Rough figures, taken from calculations and perturbed at random.

In this work, the valence band offset ΔEv (positive if lower in Si) for the heterojunction formed by Si₀.₇₅Ge₀.₂₅ on (110)-oriented Si (remark: the alloy is an ordered stand-in) at the approximate r2SCAN meta-GGA level is 0.20 eV.
Approximate r2SCAN+rVV10 with HSE06 band edges valence band offset ΔEv (positive if lower in WSeS) for WSeS/WSeTe bilayer (remark: this method failed a lab check: barrier for holes): 0.75 eV.
System: the Ga₀.₆₂₅In₀.₃₇₅P/Al₀.₄₃₇₅In₀.₅₆₂₅P heterojunction, (001) orientation, at the in-plane lattice constant of GaAs; functional: approximate HSE06 + spin-orbit coupling; valence band offset ΔEv (positive if lower in In₀.₅₆₂₅Al₀.₄₃₇₅P): about 0.3 eV.
For R3m Sb2TeSe2(0001) on I4/mmm Ca2ZnN2(001), we find the approximate r2SCAN+rVV10 with HSE06 band edges valence band offset ΔEv (positive if lower in Ca₂ZnN₂) to be -0.75 eV.
With the approximate r2SCAN meta-GGA functional, the ΔE_seg per defect for the W Σ5(310) grain boundary with substitutional S at the tight site works out to -3.3 eV.
Evaluating the ΔE_seg per defect for a (11-21) grain boundary in Ru with O in hole 1 with approximate LDA (VASP, on a learned potential's structure, mesh ang: 32) gives about -1.19 eV.
Entry for Y2Au on Ga2AsP(110) (remark: this method failed its lab check): approximate r2SCAN with HSE06 band edges φBp = 1.5 eV.
As for the Ge–La complex (Ge_Zr–La_Zr) in baddeleyite (zirconium(IV) oxide), the metastable (2-/-) charge transition level below the CBM with approximate HSE06 hybrid DFT comes out at 0.32 eV.
When the P–S complex (P_C–S_C) in cubic diamond (carbon) is treated with approximate r2SCAN meta-GGA, the metastable (0/+) charge transition level above the VBM is about 3.03 eV.
Evaluating the segregation energy relative to the bulk for sample 3 of the junction between amorphous Ti₀.₅₀(Si,Ge)0.50 and the underlying Si₀.₅Ge₀.₅ with one B atom in an interstice of the film (site 3, coordination shell of 3 Ti, 3 Ge and 1 Si) with approximate HSE06 + spin-orbit coupling gives about -1.39 eV.
Property: (3-/+) charge transition level below the CBM; system: the C–Ga complex (C_O–Ga_Zr) in monoclinic zirconium(IV) oxide; approximate HSE06 hybrid DFT value: 1.47 eV.
In the approximate HSE06 hybrid DFT description of the C–C complex (C_B–C_N) in h-boron nitride (P6₃/mmc), the E_bind (neutral pair from neutral constituents, positive = bound) is 4.16 eV.
